Surrogate-model predictions

With ML-predicted r²SCAN+rVV10, we obtain for Nb5Si3(110) (I4/mcm) deposited on P2O5(100) (Pnma) (remark: this method failed a lab check: work of separation) a W_sep of 1 J/m^2.
With ML-predicted r²SCAN+rVV10, we obtain for ThTe(110) (Pm-3m) deposited on YB12(111) (Fm-3m) a W_sep of 3.51 J/m^2.
Calculations on CdSe(110) (F-43m) deposited on KN3(100) (I4/mcm) with ML-predicted r²SCAN+rVV10 yield a W_sep of 0.38 J/m^2.
Calculations on K(111) (Im-3m) deposited on AuSn(10-11) (P6_3/mmc) with ML-predicted r²SCAN+rVV10 yield a W_sep of 1.23 J/m^2.
With ML-predicted r²SCAN+rVV10, we obtain for Cmcm TaB(010) on P63/mmc Ti2AlC(0001) a W_sep of 5.44 J/m^2.
Calculations on F-43m ScAuSn(100) on Fm-3m Mg2Si(110) with ML-predicted r²SCAN+rVV10 yield a W_sep of 1.62 J/m^2.
With ML-predicted r²SCAN+rVV10, we obtain for NbN(10-11) (P-6m2) deposited on MgCN2(01-12) (R-3m) (remark: this method failed a lab check: work of separation) a W_sep of 1.48 J/m^2.
With ML-predicted r²SCAN+rVV10, we obtain for MgPd(111) (Pm-3m) deposited on MoB(001) (I4_1/amd) a W_sep of 3.12 J/m^2.
Calculations on SrTl(111) (Pm-3m) deposited on Na(100) (Im-3m) with ML-predicted r²SCAN+rVV10 yield a W_sep of 0.87 J/m^2.
With ML-predicted r²SCAN+rVV10, we obtain for Pd7Se2(001) (P2_1/c) deposited on InVO4(011) (Cmcm) (remark: this method failed a lab check: work of separation) a W_sep of 1.13 J/m^2.
Calculations on Mo2N(001) (I4_1/amd) deposited on TiO(201) (C2/m) with ML-predicted r²SCAN+rVV10 yield a W_sep of 2.94 J/m^2.
Calculations on Bi2O2S(021) (Pnnm) deposited on AgGaTe2(110) (I-42d) with ML-predicted r²SCAN+rVV10 yield a W_sep of 0.3 J/m^2.
Calculations on the Ca(111)/ZrO2(111) (baddeleyite type) interface with ML-predicted r²SCAN+rVV10 (remark: this method failed a lab check: a work of adhesion's change between two substrates) yield a W_sep of 1.44 J/m^2.
Calculations on Pt2Te3(0001) (R-3m) deposited on FeNi(001) (P4/mmm) with ML-predicted r²SCAN+rVV10 yield a W_sep of 1.47 J/m^2.
With ML-predicted r²SCAN+rVV10, we obtain for IrO2(100) (P4_2/mnm) deposited on BaBiO3(111) (C2/m) (remark: this method failed a lab check: work of separation) a W_sep of 2.22 J/m^2.
With ML-predicted r²SCAN+rVV10, we obtain for TmIn3(100) (Pm-3m) deposited on CuNbO3(110) (C2/m) (remark: this method failed a lab check: work of separation) a W_sep of 1.94 J/m^2.